A fitted model's guesses for materials that may not exist

## KBeInSe3 (space group Cmcm)
ML-r2SCAN results
conduction-band effective mass: 0.32 m0

## C₁₂H₂₃Ta₂FO (space group P-1)
ML-r²SCAN+rVV10 results
conduction-band effective mass: 15.4 m0

## Sr₄ScMo₃O₁₂ (space group I4/mmm)
ML-r²SCAN+U results
conduction-band effective mass: 1.12 m0

## Cs₂CuH₄ (space group Pnma)
ML-r²SCAN+rVV10 results
conduction-band effective mass: 1.47 m0

## CaZnCdF₆ (space group P-31c)
ML-r²SCAN+U results
conduction-band effective mass: 0.55 m0

## F20H14N2 (space group P-1)
ML-r²SCAN+rVV10 results
conduction-band effective mass: 2.47 m0

## RaHCl (space group P4/nmm)
ML-r²SCAN+rVV10 results
conduction-band effective mass: 0.50 m0

## TlVSiS₃O₁₀ (space group P2₁2₁2₁)
ML-HSE06 with spin-orbit coupling where it matters, over all directions results
conduction-band effective mass: 10.4 m0

## C₂₈H₃₀MnCl₆Se₈S₂ (space group P-1)
ML-r²SCAN+rVV10 results
conduction-band effective mass: 4.2 m0

## RbVOBr₂Cl₂ (space group C2)
ML-r²SCAN+rVV10 results
conduction-band effective mass: 3.8 m0

## CsCuNpO₃ (space group Cmcm)
ML-r²SCAN+rVV10 results
conduction-band effective mass: 2.48 m0

## Cs₆CdSe₄ (space group P6₃mc)
ML-r²SCAN+rVV10 results
conduction-band effective mass: 0.33 m0

## OsMo₇Se₁₆ (space group Cm)
ML-r2SCAN results
conduction-band effective mass: 2.37 m0

## BaNb₂O₆ (barium metaniobate) (space group Fd-3m)
ML-r2SCAN results
conduction-band effective mass: 0.80 m0

## RaSrAl₄O₈ (space group Imm2)
ML-r2SCAN results
conduction-band effective mass: 0.40 m0

## Sr2Mn(CO3)F5 (space group P21/c)
ML-r²SCAN+U+rVV10 results
conduction-band effective mass: 21.2 m0

## Ba₃YMo₂O₉ (space group C2/m)
ML-r²SCAN+U results
conduction-band effective mass: 1.42 m0

## Co3CrO8 (space group C2/m)
ML-r²SCAN+U+rVV10 results
conduction-band effective mass: 5.1 m0

## Y₃(P₂O₇)₂ (space group P1)
ML-r²SCAN+U results
conduction-band effective mass: 7.3 m0

## Ca(SH)Br (space group C2/m)
ML-r²SCAN+rVV10 results
conduction-band effective mass: 0.90 m0

## BaSrLi2P2 (space group P-1)
ML-r²SCAN+rVV10 results
conduction-band effective mass: 0.58 m0

## Li₂YCeTe₄ (space group P2/m)
ML-r²SCAN+rVV10 results
conduction-band effective mass: 0.59 m0

## YHgB5O10 (space group Ibam)
ML-r2SCAN results
conduction-band effective mass: 0.82 m0

## szmikite (MnSO₄·H₂O)
ML-r²SCAN+U results
conduction-band effective mass: 0.52 m0